Estimates for ideal, clean interfaces

[surrogate r²SCAN+rVV10] Fm-3m ThN(100) on P4/nmm NdSF(001) (remark: this method failed a lab check: work of separation): W_sep = 1.55 J/m^2
[surrogate r²SCAN+rVV10] TiB(001) with a Sr₂Nb₅O₉(001) overlayer: W_sep = 3.5 J/m^2
[surrogate r²SCAN+rVV10] PaN(100) with a Nb₃Se₄(112̄0) overlayer: W_sep = 1.47 J/m^2
[surrogate r²SCAN+rVV10] InAs(110) with a cubic TaN(100) overlayer (remark: this method failed a lab check: work of separation): W_sep = 1.22 J/m^2
[surrogate r²SCAN+rVV10] Ba₂ZrS₄(001) with a Ca₂V₂O₇(100) overlayer: W_sep = 1.06 J/m^2
[surrogate r²SCAN+rVV10] Fm-3m Fe3Si(111) on I41/amd ZrSiO4(100) (remark: this method failed a lab check: work of separation): W_sep = 1.46 J/m^2
[surrogate r²SCAN+rVV10] Ni(001) on a rhombohedral trifluoride-type AlF₃(011̄2) substrate (remark: this method failed a lab check: a work of adhesion's change between two substrates): W_sep = 0.49 J/m^2
[surrogate r²SCAN+rVV10] LuS(100) with an Al(100) overlayer: W_sep = 1.42 J/m^2